# Estimates from a network trained on simulations

formula, symmetry, functional, remark, result
MgMn(PO4)Cl2, P21/c, ML-r²SCAN+U, without LO-TO splitting, top zone-centre optical mode 1171 cm^-1
Ca1 Ga2 In1 N7 Y4, P2₁, ML-r2SCAN, without LO-TO splitting, top zone-centre optical mode 659 cm^-1
a-SiO₂/a-HfO₂ interface with Cs–Sr oxide interlayer (cation ratio 75:25), -, ML-r2SCAN, a learned potential made the glass; this method failed a lab check; the HfO2 is largely crystalline, ΔVt -2.056 V
Sc3BiTe5S12, Imm2, ML-r²SCAN+rVV10, -, estimated bandgap energy 0.35 eV